Estimates, from a fitted model

# ML-estimated coefficient of linear thermal expansion [10⁻⁶/K]; ML-estimated polycrystalline bulk modulus [GPa]
CdIr | 10.5 180
MnNi5 | 12.6 170
In2Zn2O5 | 7.2 160
Tb2V2O7 | 10.4 190
Hf6Si2Ga | 8.9 140
Ni2TeO5 | 9.7 170
Ni6Sn5 | 13.2 130
Rb3BeH5 | 27.1 13
MgPbSb6Se14Zn3 | 15.2 31
PrMo3ScS12 | 12.5 36
HfNbInPt | 9.6 170
Li6Si2C4N4O7 | 20.1 41
ZrPd2Mo | 9.6 170
ReN3 | 9.4 110
Al0.91Sc0.09N | 4.5 190
Pr4Au2S9 | 12.2 72